Surrogate-model predictions

cubic Sc₂O₃, complex of Ca at the Sc position and C at the O position | ML-HSE06 (remark: shallow levels aren't counted) | trap level Et − Ev (−2/−1) 3.77 eV
hexagonal BN, complex of Si at the N position and Fe at the B position | ML-HSE06 (remark: shallow levels aren't counted) | trap level Et − Ev (+1/+2) 0.86 eV
rutile SnO₂ (P4₂/mnm), complex of an interstitial Fe atom and an interstitial Co atom | ML-HSE06 (remark: shallow levels aren't counted) | trap level Et − Ev (+4/+5) 0.35 eV
beta-Si₃N₄ (P6₃/m), complex of P at the N position and C at the N position | ML-estimated HSE06 (remark: shallow levels aren't counted) | trap level Et − Ev (+2/+3) 0.26 eV
C-type Y₂O₃, complex of Si at the Y position and Cd at the Y position | ML-predicted HSE06 (remark: shallow levels aren't counted) | trap level Et − Ev (−2/0) 4.87 eV
zinc-blende ZnSe, complex of the Se self-interstitial and Sr at the Zn position | ML-estimated HSE06 (remark: shallow levels aren't counted) | trap level Et − Ev (0/+1) 0.41 eV
monoclinic ZrO₂, complex of an interstitial Fe atom and Ba at the Zr position | ML-predicted HSE06 (remark: shallow levels aren't counted) | trap level Et − Ev (−1/0) 2.77 eV
3C-SiC (F-43m), Bi on C's site next to interstitial Co | ML-estimated HSE06 (remark: shallow levels aren't counted) | trap level Et − Ev (+2/+3) 0.15 eV
monoclinic Ga₂O₃, complex of an interstitial Mn atom and a missing O atom | estimated HSE06 (remark: shallow levels aren't counted) | trap level Et − Ev (+3/+4) 1.79 eV
alpha-Al2O3 (R-3c), Na on Al's site next to interstitial C | surrogate HSE06 (remark: shallow levels aren't counted) | trap level Et − Ev (−3/−2) 6.15 eV
diamond cubic Si (Fd-3m), Pt on Si's site next to interstitial vanadium (V, which isn't a vacancy) | ML-estimated HSE06 (remark: shallow levels aren't counted) | trap level Et − Ev (0/+1) 0.62 eV
zinc-blende InP (F-43m), complex of Se at the P position and Ga at the P position | ML-estimated HSE06 (remark: shallow levels aren't counted) | trap level Et − Ev (−1/0) 0.88 eV
ZrSiO₄ (I4₁/amd), complex of Li at the Si position and Ga at the Si position | ML-estimated HSE06 (remark: shallow levels aren't counted) | trap level Et − Ev (−1/0) 1.37 eV
α-GaN, complex of an interstitial Na atom and the N self-interstitial | surrogate HSE06 (remark: shallow levels aren't counted) | trap level Et − Ev (0/+1) 1.81 eV
C (Fd-3m), complex of an interstitial H atom and substitutional P | surrogate HSE06 (remark: shallow levels aren't counted) | trap level Et − Ev (+1/+2) 0.53 eV
baddeleyite-type HfO₂, complex of Ta at the Hf position and Nb at the Hf position | ML-predicted HSE06 (remark: shallow levels aren't counted) | trap level Et − Ev (−1/0) 4.75 eV